Estimates, from a fitted model

# ML-estimated elastic constant c12 [GPa]; ML-estimated highest phonon frequency [cm⁻¹]; ML-estimated formation enthalpy per atom [eV per atom]
NdCrTeO$_{6}$ 130 720 -2.36
cubic FeH$_{3}$ (space group Pm$\bar{3}$m, No. 221) 61 1600 0.09
RbCdIn 15 140 -0.17
NbSi12 63 470 -0.09
YbF5Co 27 610 -3.34
CeSb$_{2}$Ru$_{2}$ 100 250 -0.66
Er$_{3}$Si$_{2}$ 40 300 -0.84
V$_{0.32}$Nb$_{0.68}$ 130 270 -0.02
Rb$_{2}$TiBr$_{2}$F$_{4}$ 15 580 -2.86
cubic Rb$_{2}$AgBiI$_{6}$ (space group Fm$\bar{3}$m, No. 225) 15 150 -0.91
SrCu 22 170 -0.06
Y$_{1.71}$In$_{0.29}$Pd$_{2}$S$_{7}$ 50 410 -1.12
MgLa$_{3}$Pd 31 190 -0.45
BaHg$_{2}$ 25 110 -0.54
trigonal ZrSe$_{1.97}$S$_{0.03}$ (space group P$\bar{3}$m1, No. 164) 24 270 -1.51
Ba$_{10}$TlP$_{6}$O$_{24}$F$_{3}$ 44 1100 -3.22